Approximate values from a learned model for possibly hypothetical materials (not calculations).

the Si₁₋ₓSnₓ (x = 0.0625)/InₓAl₁₋ₓP (x = 0.3125) heterojunction on GaAs(110) was studied in ML-HSE06 + SOC, where its predicted energy gap of the second layer equals 2.08 eV.

Hg0.3125Zn0.6875S0.75Se0.25/In0.125Al0.5625Ga0.3125As0.75P0.25 on GaAs(001) was studied in ML-HSE06 + SOC, where its predicted energy gap of the second layer equals 1.99 eV.

Within ML-HSE06 + SOC, the ZnO/AlₓGa₁₋ₓN (x = 0.4375) heterojunction on GaN(0001) is found to have a predicted energy gap of the second layer of 3.78 eV.

Al0.375Ga0.625As/In0.625Al0.375As0.875Sb0.125 on ZnTe(110) was studied in ML-HSE06 + SOC, where its predicted energy gap of the second layer equals 0.69 eV.

In0.125Ga0.875Sb/In0.5625Ga0.4375P on InP(001) was studied in ML-HSE06 + SOC, where its predicted energy gap of the second layer equals 1.34 eV.

the InₓAl₁₋ₓP (x = 0.9375)/Si₁₋ₓGeₓ (x = 0.90625) heterojunction on Ge₀.₉Sn₀.₁(001) was studied in ML-HSE06 + SOC, where its predicted energy gap of the second layer equals 0.522 eV.

Within ML-HSE06 + SOC, CdTe/MgSe0.25Te0.75 on InAs(001) is found to have a predicted energy gap of the second layer of 2.75 eV.

Within ML-HSE06 + SOC, the GaAs₁₋ₓSbₓ (x = 0.875)/AlAs₁₋ₓSbₓ (x = 0.625) heterojunction on In₀.₅Al₀.₅As(110) is found to have a predicted energy gap of the second layer of 1.26 eV.

Within ML-HSE06 + SOC, the Hg₀.₀₆₂₅Zn₀.₉₃₇₅Se₀.₅Te₀.₅/ZnₓMg₁₋ₓS (x = 0.125) heterojunction on Si₀.₂₅Ge₀.₇₅(001) is found to have a predicted energy gap of the second layer of 4.26 eV.

Within ML-HSE06 + SOC, In0.0625Al0.9375As/In0.3125Ga0.6875As on GaAs(001) is found to have a predicted energy gap of the second layer of 0.87 eV.

Within ML-HSE06 + SOC, Zn0.125Mg0.875S0.3125Se0.6875/GaAs0.4375Sb0.5625 on InP(001) is found to have a predicted energy gap of the second layer of 0.71 eV.

Within ML-HSE06 + SOC, the Si₁₋ₓGeₓ (x = 0.78125)/Si₁₋ₓGeₓ (x = 0.15625) heterojunction on Si(001) is found to have a predicted energy gap of the second layer of 1.00 eV.

Within ML-HSE06 + SOC, the AlAs₁₋ₓPₓ (x = 0.8125)/ZnS heterojunction on AlP(110) is found to have a predicted energy gap of the second layer of 3.19 eV.

Within ML-HSE06 + SOC, the AlₓGa₁₋ₓAs (x = 0.9375)/AlAs₁₋ₓPₓ (x = 0.6875) heterojunction on GaAs(001) is found to have a predicted energy gap of the second layer of 1.87 eV.

Within ML-HSE06 + SOC, AlAs0.125Sb0.875/In0.5Al0.25Ga0.25As on GaSb(001) is found to have a predicted energy gap of the second layer of 0.526 eV.

the InₓAl₁₋ₓN (x = 0.125)/AlₓGa₁₋ₓN (x = 0.875) heterojunction on ZnO(0001) was studied in ML-HSE06 + SOC, where its predicted energy gap of the second layer equals 4.30 eV.

InAs/CdS on GaAs(001) was studied in ML-HSE06 + SOC, where its predicted energy gap of the second layer equals 2.01 eV.

Within ML-HSE06 + SOC, the Ge₁₋ₓSnₓ (x = 0.0625)/AlAs₁₋ₓPₓ (x = 0.1875) heterojunction on Si₀.₇₅Ge₀.₂₅(001) is found to have a predicted energy gap of the second layer of 1.67 eV.

the InₓAl₁₋ₓSb (x = 0.375)/AlAs₁₋ₓSbₓ (x = 0.875) heterojunction on InSb(110) was studied in ML-HSE06 + SOC, where its predicted energy gap of the second layer equals 0.572 eV.

Within ML-HSE06 + SOC, GaSb/GaAs0.5625Sb0.4375 on Al0.8125Ga0.1875Sb(001) is found to have a predicted energy gap of the second layer of 0.236 eV.

Within ML-HSE06 + SOC, the CdS₁₋ₓTeₓ (x = 0.375)/In₀.₁₂₅Al₀.₁₈₇₅Ga₀.₆₈₇₅Sb heterojunction on ZnTe(001) is found to have a predicted energy gap of the second layer of 0.77 eV.

Within ML-HSE06 + SOC, the ZnS₁₋ₓTeₓ (x = 0.9375)/AlₓGa₁₋ₓSb (x = 0.6875) heterojunction on In₀.₁₈₇₅Al₀.₈₁₂₅Sb(001) is found to have a predicted energy gap of the second layer of 1.23 eV.

the MgS/HgₓMg₁₋ₓS (x = 0.0625) heterojunction on GaAs(001) was studied in ML-HSE06 + SOC, where its predicted energy gap of the second layer equals 3.89 eV.

Within ML-HSE06 + SOC, In0.5625Al0.4375As/In0.75Al0.25As0.8125Sb0.1875 on InAs(001) is found to have a predicted energy gap of the second layer of 0.567 eV.